Neural-network predictions (not first-principles results)

Calculations on C16H19NO3S (P1) with ML-HSE06 yield an optical permittivity ε_opt of 2.69.

With ML-r2SCAN, we obtain for the (111) face of F6FeKLi2 (Fm-3m) a VBM depth below vacuum of 6.20 eV.

Calculations on the junction between KTa0.25Nb0.75O3 and PbZr0.5Sn0.5O3 (substrate: KTaO3(001)) with an ML model of a dielectric-dependent hybrid with spin–orbit coupling (remark: this method failed a lab check) yield a ΔEv (first layer relative to the second layer) of -0.64 eV.

Calculations on Au6CZr10 (P-31m) with ML-r2SCAN yield an electrical resistivity at 300 K of 176 μΩ cm.

With ML-r2SCAN+rVV10, we obtain for K2S4TlU (P2/m) an estimated energy gap of 0.67 eV.

With ML-r2SCAN, we obtain for a dilute Hf impurity in Ag a heat of solution ΔH_sol from the pure element of 0.55 eV.

With ML-r2SCAN, we obtain for C12H13Cl3O (P2_1) a high-frequency dielectric constant ε∞ (r2SCAN) of 2.71.

With ML-r2SCAN, we obtain for the (001) surface of LaTm2Ru2 (I4/mmm) a work function φ of 2.69 eV.

Calculations on Pnma NdGaO3(001) on Pm-3m BaZrO3(100) with ML-r2SCAN+rVV10 with HSE06 band edges (remark: 4f levels left out) yield a ΔEv (film relative to the substrate) of -0.38 eV.

With an ML model of a learned potential, we obtain for a-Si0.89Al0.11OxNy (N/(N+O) = 0.05) a dens. of 2.28 g/cc.

Calculations on Ba2O6PuSc (Fm-3m) with ML-r2SCAN+U yield an incompressibility of 137 GPa.

With ML-DD-RSH-CAM, we obtain for phosphorus-site oxygen (O_P) in LaP3Si (P2_1/c) (remark: further charges may be stable) a (+/0) defect level above the top of the valence band of 1.20 eV.

Calculations on CuPd(110) on La-ended La2SiO5(010) (X1 oxyorthosilicate structure) with ML-r2SCAN+rVV10 (remark: this method failed a lab check) yield an ideal work of separation of 1.04 J/m2.

Calculations on AlPt4Se8 (F-43m) with ML-r2SCAN+rVV10 yield an estimated energy gap of 0.00 eV.

With ML-r2SCAN+rVV10, we obtain for tetragonal TiAlN2(001) [rock salt (100)] on a rhombohedral SrCN2(01-12) substrate (remark: this method failed a lab check) an ideal work of separation of 0.87 J/m2.

Calculations on C2Mg6O7Ti3 (P-3m1) with ML-r2SCAN+U yield a shear modulus of 142 GPa.